# Machine-learning estimates for known or invented materials (not calculations)

Compound & Symmetry & Theory & CBM effective mass [m_0] \\
\hline
WCa2SrN4 & Pbca & ML-DFT (r2SCAN) & 1.6 \\
K4Re2OCl10 & I4/mmm & ML-r²SCAN+rVV10 & 13 \\
Fe2Ba3O6 & P21/c & ML-r²SCAN+U & 9 \\
Cs2SOCl5 & I4mm & ML-r²SCAN+U & 4 \\
Ba4GeP4 & P-43n & ML-r²SCAN+rVV10 & 1.6 \\
Pt5K3Cs2F15 & Pm-3m & ML-DFT (r2SCAN) & 1.7 \\
BiLi2B4N3O8 & R-3m & ML-DFT (r2SCAN) & 1.2 \\
H2SiCO & Cmc21 & ML-r²SCAN+rVV10 & 0.6 \\